Estimated by a model fitted to DFT

Q: What does ML-predicted r2SCAN give for interstitial vanadium diffusion in polar orthorhombic HfO2 (charge state +3)?
A: The migration barrier is 2.53 eV.

Task: estimate the ML-predicted HSE06 result for a defect pair of substitutional Zr on the Ga site and an interstitial F atom in β-Ga2O3 [No. 12].
Answer: E_bind for Zr_Ga^{•} + F_i′ ⇌ (Zr_Ga-F_i)^{×} (positive = bound) 1.01 eV

Q: What does ML-estimated r2SCAN give for C migration by the vacancy mechanism in TiSi2 [Fddd] (C54, on Si's site, paired with a vacancy of Si)?
A: The migration barrier is 1.05 eV.

Task: estimate the ML-HSE06 result for Ge on Be's site next to Zn on Be's site in wurtzite BeO [P63mc].
Answer: E_bind for neutral defects (positive = bound) 0.27 eV

Q: What does surrogate HSE06 give for a defect pair of substitutional As on the N site and an interstitial H atom in w-AlN?
A: The E_bind for As_N^{•} + H_i^{•} ⇌ (As_N-H_i)^{••} (positive = bound) is -0.18 eV.

Q: What does surrogate HSE06 give for interstitial Cl next to interstitial N in 4H-SiC [P63mc]?
A: The E_bind for neutral defects (positive = bound) is 3.32 eV.

Q: What does estimated HSE06 give for a defect pair of substitutional Ba on the In site and an interstitial Co atom in bixbyite In2O3 [No. 206]?
A: The E_bind for neutral defects (positive = bound) is 2.42 eV.

Q: What does ML-predicted HSE06 give for a defect pair of substitutional Ba on the Zn site and substitutional C on the Zn site in sphalerite ZnSe?
A: The E_bind for Ba_Zn^{×} + C_Zn^{••} ⇌ (Ba_Zn-C_Zn)^{••} (positive = bound) is 0.6 eV.

Q: What does ML-predicted HSE06 give for a defect pair of substitutional Cl on the O site and substitutional K on the Al site in sapphire (Al2O3)?
A: The E_bind for Cl_O^{•} + K_Al′′ ⇌ (Cl_O-K_Al)′ (positive = bound) is 1.65 eV.

Q: What does ML-HSE06 give for a defect pair of substitutional C on the O site and a Sr-site vacancy in antiferrodistortive TiSrO3?
A: The E_bind for C_O^{••••} + V_Sr′′ ⇌ (C_O-V_Sr)^{••} (positive = bound) is 1.37 eV.

Q: What does ML-estimated HSE06 give for a defect pair of substitutional Se on the P site and substitutional Ta on the Ga site in cubic GaP?
A: The E_bind for Fermi energy at the valence band edge (positive = bound) is -0.97 eV.

Q: What does estimated HSE06 give for a defect pair of substitutional Lu on the Si site and substitutional Te on the O site in sinoite (Si2N2O) (remark: shallow levels aren't counted)?
A: The (−/3−) charge transition level below the CBM is 0.22 eV.

Q: What does ML-predicted HSE06 give for a defect pair of substitutional Sb on the W site and substitutional Ti on the W site in tungstenite (WS2) [No. 194]?
A: The E_bind for Sb_W′ + Ti_W′′ ⇌ (Sb_W-Ti_W)′′′ (positive = bound) is -1.01 eV.

Q: What does ML-predicted r2SCAN give for Ni_i diffusion in diamond-cubic Si (charge state +1)?
A: The migration barrier is 0.19 eV.

Q: What does ML-estimated HSE06 give for Co_i diffusion in rhombohedral AlLaO3 (charge state +1)?
A: The migration barrier is 2.17 eV.

Q: What does surrogate HSE06 give for a defect pair of substitutional In on the Cu site and substitutional Lu on the Cu site in cuprite (Cu2O)?
A: The E_bind for In_Cu^{×} + Lu_Cu^{••} ⇌ (In_Cu-Lu_Cu)^{••} (positive = bound) is 0.17 eV.